Output of a DFT surrogate for known or invented materials (not calculations).

| crystal | space group | theory | mean electron mass [m_e] |
|---|---|---|---|
| AuCs3I6 | Immm, orthorhombic | ML-r²SCAN+rVV10 | 0.76 |
| AlAsGa2Se3 | P21, monoclinic | ML-r2SCAN | 0.179 |
| Ag2I4Zn | Pmn21, orthorhombic | ML-r²SCAN+rVV10 | 0.258 |
| O39Sn6Sr3Ti10Zr2 | Pc, monoclinic | ML-r2SCAN | 2.73 |
| Ga2S2Se2Sr | Cccm, orthorhombic | ML-r2SCAN | 0.41 |
| B6F6N6NiTi | P1, triclinic | ML-r2SCAN | 3.2 |
| BeFr2H4 | Pnma, orthorhombic | ML-r2SCAN | 0.73 |
| Au3Hf3Sb4 | I-43d, cubic | ML-r²SCAN+rVV10 | 0.42 |
| BaCdO2 | I-42d, tetragonal | ML-r2SCAN | 0.35 |
| AgAuInO4Sc | R3m, rhombohedral | ML-r²SCAN+rVV10 | 0.48 |
| F5Mo | P21, monoclinic | ML-r²SCAN+U+rVV10 | 20.8 |
| ScTl3In2P4S16 | C2 | ML-r2SCAN | 2.14 |
| As10BCs2Ga3O32 | P2, monoclinic | ML-r2SCAN | 0.53 |
| CsOCN | Ima2 | ML-r2SCAN | 0.55 |
| Ca2F8N3Sb | P21/m, monoclinic | ML-r²SCAN+rVV10 | 3.1 |
| LaO6SbSr2 | I4/m, tetragonal | ML-r2SCAN | 0.51 |
| Al2As4SiZn | I-4, tetragonal | ML-r²SCAN+rVV10 | 0.36 |
| Ac3FeAl2O9 | P-1 | ML-r²SCAN+U | 16.1 |
| CaO2Ra | R-3m, rhombohedral | ML-r2SCAN | 0.51 |
| La4O5Te | Pmn21, orthorhombic | ML-r2SCAN | 1.04 |
| AgAuF3 | P21/c, monoclinic | ML-r2SCAN | 2.09 |
| Cl6LiRuTl2 | P-3m1, trigonal | ML-r²SCAN+rVV10 | 6.9 |
| Co2O6SnZn | P1, triclinic | ML-r²SCAN+U | 2.15 |
| Ba2S8Ti3 | C2/m, monoclinic | ML-r²SCAN+rVV10 | 1.49 |
| HfS5 | Cm | ML-r²SCAN+rVV10 | 0.63 |
| CdCu3K3Pu6S14 | P-1, triclinic | ML-r2SCAN | 13.9 |
| C3H4CuN3O | P21/c, monoclinic | ML-r²SCAN+rVV10 | 3.5 |
| Ge2MnO3S3Zn | C2/c, monoclinic | ML-r²SCAN+U | 0.40 |
| Ca3Ce2P6Zr | Cmce, orthorhombic | ML-r2SCAN | 4.9 |
| ClCoO2Sr | C2/m, monoclinic | ML-r²SCAN+U | 6.1 |
| O27Pd4Sb6Si2 | P3m1, trigonal | ML-r2SCAN | 1.48 |
| Mn2O6SnZn | R3, rhombohedral | ML-r²SCAN+U | 1.39 |